Estimates, from a fitted model

compound | ML-estimated phonon thermal conductivity [W/(m K)]
ErNiAs is 4.46
SnSeAu4 is 0.488
MgTa2TiNiS7 is 3.44
NdSi3Ir is 6.6
OsSb1.6Al0.4Te is 2.16
Sr2ZnSn3As3P is 1.64
TiZn1.1Ga1.9 is 7.2
Cr4Te3 (No. 58) is 2.48